compound	symmetry	theory	result
La3Mo2O10	C2/m	ML-DFT-HSE06	optical dielectric constant 4.94
CdMg4Se5	No. 119	ML-DFT-r2SCAN	ε_elec from r2SCAN 4.60
C8H20Br2CoN4O4	No. 14	ML-DFT-HSE06	optical dielectric constant 2.60
Al2CrGaOsSi	No. 5	ML-HSEsol	optical dielectric constant 19.8
Ba2Br3Cl3Li2	No. 10	ML-DFT-r2SCAN	ε_elec from r2SCAN 3.04
CdInPSe	No. 160	ML-r2SCAN and r2SCAN+rVV10	optical dielectric constant 8.2
TaSb7Se13	R3m	ML-DFT-HSE06	optical dielectric constant 17.2
BO5PbSb	No. 4	ML-DFT-r2SCAN	optical dielectric constant 4.02
BaCl6KSc	No. 163	ML-DFT-r2SCAN	ε_elec from r2SCAN 2.63
HgMn2S2Se2Zn	No. 160	ML-DFT-r2SCAN	optical dielectric constant 6.99
AgF6O6S2Si2	No. 2	ML-DFT-HSE06	optical dielectric constant 2.35
AgBa2InTe4	No. 121	ML-r2SCAN and r2SCAN+rVV10	optical dielectric constant 7.75
AsNaPtS2	No. 29	ML-DFT-r2SCAN	optical dielectric constant 8.6
BCuGeLiO5	No. 55	ML-DFT-r2SCAN	ε_elec from r2SCAN 3.57
C6H12ClNO2	No. 4	ML-DFT-r2SCAN	ε_elec from r2SCAN 2.44
Ga4Nb4O24RaSr7	No. 156	ML-PBE0	optical dielectric constant 4.18
AlCuTe4Zn2	No. 121	ML-DFT-HSE06	optical dielectric constant 7.58
Be2Al2Se5	C2	ML-DFT-r2SCAN	ε_elec from r2SCAN 5.55
Fe2H15Li2Rb4Sc	No. 164	ML-DFT-HSE06	optical dielectric constant 2.99
MoO3	Pnma	ML-DFT-HSE06	optical dielectric constant 4.74
Cs2Li2O4Ti	No. 2	ML-HSE06, on the structure from r2SCAN	electronic contribution to the relative permittivity at the HSE06 level 2.96
LiCa4B3N6	Im-3m	ML-DFT-r2SCAN	ε_elec from r2SCAN 4.08
Ca3F8Mg	No. 147	ML-DFT-HSE06	optical dielectric constant 2.15
BHfO3	No. 148	ML-DFT-HSE06	optical dielectric constant 3.86
CaF2O3W	No. 59	ML-DFT-HSE06	optical dielectric constant 2.88
CdCl3Cs	No. 221	ML-r2SCAN and r2SCAN+rVV10	optical dielectric constant 3.22
cubic perovskite NaNbO3	-	ML-DFT-r2SCAN	optical dielectric constant 5.43
Ac2AgF8Rb	No. 47	ML-DFT-r2SCAN	optical dielectric constant 2.40
Al2SrTe4	No. 97	ML-DFT-r2SCAN	optical dielectric constant 6.66
double perovskite La2LiO6Re	-	ML-DFT-r2SCAN	optical dielectric constant 5.53
TbCuOS	P4/nmm	ML-r2SCAN+U and HSE06	optical dielectric constant 5.93
GaI4Na	No. 14	ML-DFT-r2SCAN	ε_elec from r2SCAN 3.73